P6/mmm ScB2(0001) on Fm-3m SrO(100) | ML-r2SCAN+rVV10 (remark: this method failed a lab check) | interfacial work of separation 1.34 J/m2
film of hexagonal NbSe2(0001) on cubic Cu(110), coincidence cell 2 | ML-r2SCAN+rVV10 (remark: this method failed a lab check) | interfacial work of separation 1.55 J/m2
I4/mcm Ir3Si(001) on Fm-3m TmN(100) | ML-r2SCAN+rVV10 (remark: this method failed a lab check) | interfacial work of separation 2.56 J/m2
film of cubic PrH2(110) on orthorhombic BaPd(010) | ML-r2SCAN+rVV10 (remark: this method failed a lab check) | interfacial work of separation 0.81 J/m2
F-43m AlP(110) on P63/mmc MoTe2(0001) | ML-r2SCAN+rVV10 (remark: this method failed a lab check) | interfacial work of separation 0.28 J/m2
film of cubic GaAs(100) on cubic Na2Te(110), coincidence cell 3 | ML-r2SCAN+rVV10 (remark: this method failed a lab check) | interfacial work of separation 0.55 J/m2
film of hexagonal Hf5Si3(0001) on cubic BaSnO3(110) | ML-r2SCAN+rVV10 (remark: this method failed a lab check) | interfacial work of separation 3.97 J/m2
film of cubic Rb2S(110) on cubic TiRu(100) | ML-r2SCAN+rVV10 (remark: this method failed a lab check) | interfacial work of separation 1.36 J/m2
film of cubic TiN(100) on cubic PaAs(100) | ML-r2SCAN+rVV10 (remark: this method failed a lab check) | interfacial work of separation 1.52 J/m2
film of orthorhombic Ag2BaSnSe4(010) on orthorhombic CsS(101) | ML-r2SCAN+rVV10 (remark: this method failed a lab check) | interfacial work of separation 0.26 J/m2
film of cubic Cu3VS4(110) on tetragonal AlInP2(112) [zincblende (110)] | ML-r2SCAN+rVV10 (remark: this method failed a lab check) | interfacial work of separation 0.96 J/m2
film of cubic Nb3Ge(100) on orthorhombic BaAg2(011) | ML-r2SCAN+rVV10 (remark: this method failed a lab check) | interfacial work of separation 1.82 J/m2
film of monoclinic Zn3Mo2O9(001) on cubic PbS(110) | ML-r2SCAN+rVV10 (remark: this method failed a lab check) | interfacial work of separation 0.59 J/m2
P63/mmc PtSn(10-10) on Pnma La2TiO5(100) | ML-r2SCAN+rVV10 (remark: this method failed a lab check) | interfacial work of separation 1.04 J/m2
film of cubic FeS2(100) on tetragonal SrMoO4(001) | ML-r2SCAN+rVV10 (remark: this method failed a lab check) | interfacial work of separation 1.06 J/m2
film of cubic Co2FeGa(111) on hexagonal LaZn5(0001) | ML-r2SCAN+rVV10 (remark: this method failed a lab check) | interfacial work of separation 3.96 J/m2